Neural-network predictions for real and hypothetical materials

ML-r2SCAN meta-GGA run on Ba in Al at 750 K finished: free energy of segregation to grain boundaries = -2.21 eV